A fitted model's guesses for real and hypothetical materials (not calculations).

an ML model of a learned potential run on Si26.4Sr6.9Al2.9O63.9 glass finished: ρ_mass = 2.7 g/cm^3
ML-r2SCAN meta-GGA run on Cs2Pd(CO3)2 (Pmmm), evaluated at temperature T = 300 K finished: κ_lat without phonon-isotope scattering = 1.3 W/mK
ML-r2SCAN+rVV10 with HSE06 band edges run on monoclinic ZrSe3(001)/hexagonal Ba4Ta2O9(10-10) finished: VBM of ZrSe3 relative to Ba4Ta2O9 = 0.0 eV
ML-r2SCAN meta-GGA run on potassium zirconium selenide K2ZrSe3 (Cmc21), (100) surface plane, from the bulk band edges finished: IP = 4.1 eV